Estimated by a model fitted to DFT

Pm-3m PrCd(111) grown on P6222 TaGe2(10-11) by estimated r2SCAN+rVV10 -> W_sep 2.8 J m-2
P4/mmm MnIr(110) grown on Fm-3m Ag(110) by estimated r2SCAN+rVV10 -> W_sep 2.9 J m-2
P6/mmm ScB2(0001) grown on P-421m BaSe3(100) by estimated r2SCAN+rVV10 (remark: this method failed a lab check: work of separation) -> W_sep 3.8 J m-2
P63/mcm Hf5Ge3(10-11) on Ibam Ti6Ge5(011) by estimated r2SCAN+rVV10 -> W_sep 3.2 J m-2
P4/mmm NbIr(101) on P-31m SrSb2O6(10-11) by estimated r2SCAN+rVV10 (remark: this method failed a lab check: work of separation) -> W_sep 2.7 J m-2
P63/mmc Ti3SiC2(10-12) grown on P4/mmm FePt(001) by estimated r2SCAN+rVV10 -> W_sep 4.1 J m-2
P6/mmm AlB2(10-12) grown on I-42d AgAlSe2(101) by estimated r2SCAN+rVV10 (remark: this method failed a lab check: work of separation) -> W_sep 1.3 J m-2
Fd-3m Ge(111) grown on F-43m GaAs(111)A by estimated r2SCAN+rVV10 -> W_sep 1.5 J m-2
P63/mmc Hf(10-11) grown on I-42d ZnSnP2(100) by estimated r2SCAN+rVV10 (remark: this method failed a lab check: work of separation) -> W_sep 2.9 J m-2
I4/mmm NbGa3(001) grown on Fm-3m PtIn2(111) by estimated r2SCAN+rVV10 -> W_sep 1.8 J m-2
interface between Pt(001) and B-terminated MgB2(0001) by estimated r2SCAN+rVV10 (remark: this method has passed no lab check, and failed one on pairs that react) -> W_sep 4.9 J m-2
P-3m1 Li2CeP2(0001) grown on F-43m ZnSe(111)A by estimated r2SCAN+rVV10 -> W_sep 0.9 J m-2
P63/mmc Pt2B(0001) grown on I41/amd TbPO4(110) by estimated r2SCAN+rVV10 (remark: this method failed a lab check: work of separation) -> W_sep 1.1 J m-2
interface between Ca(111) and V2O5(001) by estimated r2SCAN+rVV10 (remark: this method failed a lab check: a work of adhesion's change between two substrates) -> W_sep 3.5 J m-2
Pm-3m Pd3Sn(110) grown on P21/c XeF4(10-2) by estimated r2SCAN+rVV10 (remark: this method failed a lab check: work of separation) -> W_sep 3.7 J m-2
P63/mmc NiAs(10-10) on R-3m PtCoO2(01-12) by estimated r2SCAN+rVV10 -> W_sep 1.4 J m-2
I41/amd YSi2(101) on Cmcm VB(010) by estimated r2SCAN+rVV10 -> W_sep 4 J m-2
Fm-3m K2PtCl6(100) grown on P41212 SiO2(001) by estimated r2SCAN+rVV10 -> W_sep 1.2 J m-2
Pbcn Mo2C(010) grown on P21/m ZrS3(001) by estimated r2SCAN+rVV10 (remark: this method failed a lab check: work of separation) -> W_sep 2 J m-2
Fm-3m Pt(100) grown on P42/mnm CoGa3(100) by estimated r2SCAN+rVV10 -> W_sep 4.4 J m-2
interface between Fe(110) and Na2O(110) by estimated r2SCAN+rVV10 (remark: this method failed a lab check: a work of adhesion's change between two substrates) -> W_sep 1.4 J m-2
Fm-3m Xe(100) on Pnnm OsSb2(010) by estimated r2SCAN+rVV10 -> W_sep 0.2 J m-2
R-3m Y2C(0001) grown on P6/mmm YB2(11-20) by estimated r2SCAN+rVV10 -> W_sep 2.1 J m-2
Pmmn RuB2(001) grown on P42/mnm MoO2(101) by estimated r2SCAN+rVV10 -> W_sep 2.4 J m-2